Estimates, from a fitted model

Columns: ML-estimated c lattice parameter [ångströms]; ML-estimated heat of formation [eV per atom]; ML-estimated bulk modulus [GPa]; ML-estimated shear modulus G [GPa]; ML-estimated hardness [GPa]
Tm2Ti2Se2O5 (space group I4/mmm) 20.96 -3.1 110 52 6.1
tetragonal SrCa2Si2S6O (space group P-421m, tetragonal) 6.49 -1.9 52 24 3.11
rhombohedral Gd6MnO12 (space group R-3, rhombohedral) 10.02 -3.4 150 61 8.2
TbCu2.9Ga9.1 (space group I4/mmm) 9.53 -0.27 90 50 4.91
rhombohedral Rb2Ca(CO3)2 (space group R-3m, rhombohedral) 17.62 -2.2 45 23 2.47
tetragonal HfCuNbAs (space group P4/nmm, tetragonal) 8.25 -0.65 160 79 5.8
rhombohedral CuSiF6 (space group R-3, rhombohedral) 12.32 -2.9 27 27 4.55
tetragonal GaTlO2 (space group I4/mcm, tetragonal) 6.50 -1.6 67 29 3.29
hexagonal ErNi6In6 (space group P6/mmm, hexagonal) 6.57 -0.32 120 55 6.0
SrH6C2 (space group P42/mnm) 6.34 -0.35 27 15 1.96
rhombohedral EuCa3PtO6 (space group R-3c, rhombohedral) 10.20 -2.8 120 54 7.9
hexagonal V2As0.33P0.67C (space group P63/mmc, hexagonal) 11.86 -0.67 220 140 8.0
PrMn0.06Cr0.94Ge3 (space group P63/mmc) 6.09 -0.50 90 52 4.92
KCsP2WO9 (space group P65) 11.78 -2.5 40 26 4.16
hexagonal TmAlSn (space group P-62m, hexagonal) 5.78 -0.58 73 43 3.03
RbScSe2 (space group R-3m) 24.96 -1.8 44 26 1.89